Surrogate-model predictions

Fm-3m Pd(110) on Fd-3m ZnGa2O4(111)
functional: ML-predicted r2SCAN+rVV10
remark: this method failed a lab check: work of separation
W_sep: 2.4 J/m²

film of B2 TiRe(100) on cubic Cu3Au(111)
functional: ML-predicted r2SCAN+rVV10
W_sep: 3.8 J/m²

P63/mmc SrIn2P2(0001) on P-3m1 La2O2S(0001)
functional: ML-predicted r2SCAN+rVV10
W_sep: 0.8 J/m²

film of cubic nickel monoaluminide (110) on hexagonal YGa2(10-11)
functional: ML-predicted r2SCAN+rVV10
W_sep: 2.4 J/m²

film of trigonal Zr5Te6(11-20) on cubic cesium hexachloroplumbate(IV) (110)
functional: ML-predicted r2SCAN+rVV10
remark: this method failed a lab check: work of separation
W_sep: 1.5 J/m²

Pm-3m TmTl(110) on Fm-3m ScB12(111)
functional: ML-predicted r2SCAN+rVV10
W_sep: 3.4 J/m²

film of tetragonal tantalum arsenide (103) on tetragonal pentamolybdenum trisilicide (100)
functional: ML-predicted r2SCAN+rVV10
W_sep: 3.2 J/m²

film of rhombohedral diyttrium carbide (0001) on cubic sodium fluoride (100)
functional: ML-predicted r2SCAN+rVV10
remark: this method failed a lab check: work of separation
W_sep: 0.4 J/m²